# Predictions of a model fitted to DFT for materials that may not exist (not simulated directly)

With ML-r²SCAN, we obtain for BaSe$_{2}$Si$_{2}$ (space group Pnma) a h⁺ polaron binding energy of 28 meV. With ML-r2SCAN+rVV10 and r2SCAN, we obtain for PtWSe4 (space group P312) a h⁺ polaron binding energy of 1.97 meV.